Estimates, from a fitted model

For each compound: ML-estimated isotropic shear modulus [gigapascals]; ML-estimated fusion temperature [kelvins]
SnBr$_{2}$O$_{7}$ | 17.0 644
Sc2SrSm2O7 | 82 2403
Mg$_{2}$Ge$_{0.0395}$Si$_{0.7505}$Sn$_{0.2}$Sb$_{0.01}$ | 44.0 1283
tritungsten carbide | 167 2907
SrDy2Bi2S7 | 30.7 1465
BeIn$_{4}$GeAs$_{6}$ | 34.1 1170
ScTiNi$_{2}$Sb$_{2}$ | 63 1580
ErTa$_{6}$W$_{3}$ | 79 2644
AlBAu | 64 1341
NdGdPd$_{2}$O$_{7}$ | 73 1743
CsZnF3 [Pm-3m] | 33.9 1045
NiLiF3 | 45.2 1261
HoB$_{2}$Si$_{2}$ | 86 1853
La0.94Lu0.06N5.86 | 19.9 897
CaGaNi$_{4}$ | 54 1395
Ba$_{2}$AlTe$_{5}$B | 13.1 1147
ScTi$_{2}$ | 36.5 1677
Ba$_{3}$Mg$_{3}$C$_{6}$S$_{2}$O$_{24}$ | 33.1 1089
ZrTiMoC$_{3}$ | 181 2840
scandium bromide | 10.0 1009
MoCl$_{6}$ | 6.8 394
Zr$_{2}$AlC$_{0.49}$O$_{0.51}$ | 94 2307
V$_{2}$Al$_{3}$ | 85 1671
Sc2SnO [P63/mmc] | 51 1910
Ce$_{2}$FeO$_{4}$ | 53 2139
Sr2HgSb2 | 20.5 1238
Ni$_{0.99}$Re$_{0.01}$ | 83 1702
TmCr | 30.6 1432
Al$_{2}$As | 35.4 1148
TaBeAl [P63/mmc] | 131 2153
Ba$_{4}$Nb$_{4}$GeO$_{16}$ | 52 1650
Nb$_{4}$InSi$_{3}$ | 100 2138